Approximate values from a learned model (not calculations)

Bi2TeSeI2 (space group Pm)
functional: ML-r²SCAN+rVV10
estimated band gap: 1.55 eV

LaCrOSe2 (space group Pca21), (010) surface, from the bulk band edges
functional: ML-DFT (r2SCAN)
VBM depth below vacuum: 5.46 eV

β-Ga2O3–β-Ga0.75Al1.25O3 heterointerface on a (010) β-Al0.5In0.5GaO3 substrate
functional: an ML model of a dielectric-dependent hybrid + spin-orbit coupling
remark: this method failed a lab check
ΔEv (β-Ga2O3 relative to β-Al1.25Ga0.75O3): 0.09 eV

Sr(111) on B-ended HfB2(0001) (aluminium diboride structure)
functional: ML-r²SCAN+rVV10
remark: this method failed a lab check
work of separation (WoS): 3.43 J/m2

(33-1) In4ZnTe2Se7 surface (space group Cc)
functional: ML-DFT (r2SCAN)
VBM depth below vacuum: 5.62 eV

P63/mmc BN(0001) on P4mm BaTiO3(110)
functional: ML-r²SCAN+rVV10 with HSE06 band edges
ΔEv (BN relative to BaTiO3): 0.86 eV

Sb (space group R-3m), platinum dissolved at low concentration
functional: ML-r²SCAN+rVV10
enthalpy of dissolution of the solute from its elemental form: 0.11 eV

KAl2SbO6 (space group Cm), oxygen vacancy diffusion, ion charge: -2, path: the easiest
functional: ML-r²SCAN on a learned potential's paths
activation energy for migration: 0.95 eV